crystal	space group	system	method	remark	result
AsHfY	I4/mmm	-	ML-DFT (r2SCAN)	-	Debye temperature 307 K
Co₃NbSb₃Ti₂	Imm2	-	ML-DFT (r2SCAN)	-	Young's modulus of elasticity 195 GPa
Al₃Sc₁₂Ti	P4/mmm	-	ML-DFT (r2SCAN)	-	atomization energy per atom 4.15 eV per atom
ordered CsI₀.₂Cl₀.₈	C2/m	-	ML-r2SCAN + spin-orbit coupling	-	magnitude of the valence-band spin splitting 0.00 meV
AgAlCuRh	F-43m	-	ML-DFT (r2SCAN)	-	Fermi velocity v_F (rms) 8.0 ×10⁵ m/s
ordered LaGe₀.₇₅Si₀.₂₅	Pmm2	-	ML-DFT (r2SCAN)	-	average interband contribution to Im(ε) in the 800–2500 nm range 20.7
AlCu₂InSe₂Zr₂	P1	for T = 300 K	ML-DFT (r2SCAN)	-	percentage share of four-phonon interactions in the scattering of heat-conducting phonons 8.4
Li₄O₆RhTi	C2	-	ML-r2SCAN shifted to the HSE06 gap	-	ideal solar cell efficiency for a 0.5 μm thick absorber with direct absorption only 23.9 %
AgC₂O₆Sc	C2/c	-	ML-DFT (r2SCAN)	-	average ħω_LO 58.1 meV
OSb₂Se₂	P-1	for T = 300 K	ML-r2SCAN+rVV10	-	wavenumber below which vibrational modes carry 50% of the heat current 32.6 cm-1
R-3m SrSn₂As₂(0001)/Fm-3m CdF₂(111), fit 2	-	-	ML-r2SCAN+rVV10	-	interfacial dipole -0.78 eV
Sr2Ga3NiSb4	P-4m2	-	ML-DFT (r2SCAN)	-	cohesive energy per atom with spin-orbit coupling (SOC) 3.13 eV per atom
Cd₂SeTe(110) covered by Ru₂Si	-	-	ML-r2SCAN with HSE06 band edges	this method failed a lab check	p-type SBH 1.22 eV
Ca3MgAl6Ga2Ge8	P4/mmm	-	ML-DFT (r2SCAN)	-	imaginary part of the dielectric constant at a wavelength of 633 nm 17.7
potassium closo-dodecaborate	Fm-3	(111) surface	ML-DFT (r2SCAN)	-	predicted surface band gap 5.93 eV
Ba₆PdRh₂	P-31m	-	ML-DFT (r2SCAN)	-	interband ε_2 at 3 eV 8.1
Be₂GaOs₂Si	C2	-	ML-DFT (r2SCAN)	-	net spin moment 0.000 μ_B/atom
BaCaFO₄P	Cc	-	ML-DFT (r2SCAN)	-	33 component of the elastic stiffness tensor in Voigt notation 127 GPa
Ca₂IrO₄	P-62m	-	ML-DFT (r2SCAN)	-	magnetic energy difference ΔE = E_other − E_FM (lowest-energy other order) -4 meV per magnetic atom
C₁₄H₁₃BrClS₃O₃	P-1	-	ML-r2SCAN + spin-orbit coupling	-	magnitude of the valence-band spin splitting 0.00 meV
P-3m1 Ge₂Sb₂Te₅(0001)/P6₃/mmc MgMoN₂(10-12)	-	-	ML-r2SCAN+rVV10	-	interfacial dipole -0.04 eV
BiCaHf₄Sb₄Y₂	P2/m	-	ML-DFT (r2SCAN)	-	atomization energy per atom 4.84 eV per atom
Ag2GaYTe4	I-4	-	ML-DD-r2SCANH with spin-orbit coupling	-	E_g^dir − E_g (DD-r2SCANH) 0.055 eV
ordered In₀.₅Ga₁.₅O₃	Cm	-	ML-DFT (r2SCAN)	-	hole–LO-phonon Fröhlich coupling α_h 5.7
Bi₂Ca₂Cd	Cmc2₁	-	ML-r2SCAN+rVV10 shifted to the HSE06 gap	-	absorption coefficient at 589 nm from direct transitions 21.4 per μm
Al₄Cu₈Y	I4/mmm	-	ML-DFT (r2SCAN)	-	bulk modulus 128 GPa
As₄Se₄Te₄Ti₅Zr₅	P4₂/n	-	ML-r2SCAN+D4	-	D_calc 6.26 g/cm3
FeNiO₆V	P4₂nm	-	ML-r2SCAN+U	-	energy separation to the next conduction band of the same spin 0.05 eV
AcB₃O₆	Amm2	-	ML-DFT (r2SCAN)	-	(e_31,f²/ε)_max 3.70 GPa
Sr2Ga2Sn	C2/m	-	ML-DFT (r2SCAN)	-	smallest eigenvalue of the unscreened plasma frequency tensor 1.37 eV
InNa₂S₆TaTi₃	Cm	-	ML-DFT (r2SCAN)	-	cell volume per atom 18.7 Å³ per atom
Cd₂MgSe₄Zn	I-4	-	ML-r2SCAN+rVV10 shifted to the HSE06 gap	-	ideal solar cell efficiency for a 0.5 μm thick absorber with direct absorption only 17.3 %